Compound, Symmetry, Case, Functional, Remark, Result
ordered GeTe0.5Se0.5, "R3m, #160", C atom occupying a Te lattice site, ML-HSE06, further charges may be stable, E(0/−) - E_VBM 0.00 eV
Mg15CaO16, P4/mmm, "Mg and Ca on each other's sites, charge: 0", ML-r²SCAN, -, formation energy of a pair of neighbouring anti-site defects -0.32 eV
Ni5Ga3/BAs(001) interface, -, -, ML-r2SCAN with HSE06 band edges, this method failed a lab check, electron Schottky barrier 1.41 eV
NaLuS2(10-14)/SrMnO3(100), -, -, ML-r2SCAN+rVV10 with HSE06 band edges, -, valence band lineup (film measured from the substrate) 1.10 eV
LiZn2ScS4, "R3m, #160", -, ML-r2SCANh, -, high-frequency dielectric constant 5.45
B-type Tm2O3, -, -, "ML-r2SCAN, averaged at 300 K, over all directions", -, ⟨mh*⟩ 2.82 m_0
Mg3SbP, "C2/m, #12", -, ML-r2SCAN+rVV10, -, bulk modulus B 48.7 GPa
Mn2CTe2, "P-3m1, #164", -, ML-HSE06, -, predicted E_gap 0.00 eV
amorphous Si71Ba18P11 oxide, -, -, ML-r2SCAN+rVV10, a learned potential made the glass, density (d) 2.97 g/cm^3
monolayer GeS on NbSe2, -, -, ML-r2SCAN+rVV10 with HSE06 band edges, this method failed a lab check, electron Schottky barrier 2.14 eV
Li2AlH5, "Cmcm, #63", (100) facet, ML-r²SCAN, -, E_vac − E_VBM 5.58 eV
BaTeS3, "Pnma, #62", "P in an interstitial position, under the most favorable growth conditions for the defect", ML-r2SCAN+rVV10 with HSE06 band edges, further charges may be stable, defect formation energy with EF halfway between the VBM and CBM 2.51 eV
Ni7Pd5, C2/m, -, ML-HSE06, -, predicted E_gap 0.00 eV
bilayer TaS2Br2 (group 12), -, -, ML-r2SCAN+rVV10, this method failed a lab check, ideal work of separation 0.224 J m-2
IrIn4S, "Imma, #74", (013) facet, ML-r²SCAN, -, surface energy σ 0.60 J m-2
V(110)/WO3(001) stack, -, -, ML-r2SCAN+rVV10 with HSE06 band edges, -, electron Schottky barrier -0.01 eV
BaSnO3, "Pm-3m, #221", "Al atom occupying a Sn lattice site, under the most favorable growth conditions for the defect", ML-r2SCAN with HSE06 band edges, further charges may be stable, defect formation energy with EF halfway between the VBM and CBM 1.49 eV
Ta5B6(010)/SnF4(001) stack, -, -, ML-r2SCAN+rVV10, this method failed a lab check, work of separation W_sep 1.35 J m-2
crystalline TaTiN2 on amorphous HfO2 with 7 O/nm² between them, -, -, ML-r²SCAN, a learned potential made the glass; this method failed a lab check, "Φm,eff 5.18 eV"
Sr2Al10Ir, "P4/m, #83", -, ML-r²SCAN, -, predicted E_gap 0.00 eV
La3NiGeS7, "P1, #1", -, ML-r²SCAN, -, modulus of elasticity in shear 29.5 GPa
"Si–La–O–N glass (24.3 at.% Si, 12 at.% La, 58 at.% O and 5.7 at.% N)", -, -, an ML model of a learned potential, -, mass per unit volume 3.83 g/cm^3
Zn4MnTe5, "Cm, #8", -, ML-r2SCAN and r2SCAN+rVV10, -, static εr 10.0
amorphous Sb23Ge12Se65, -, -, ML-r2SCAN+D3, a learned potential made the glass, formation energy -0.18 eV/atom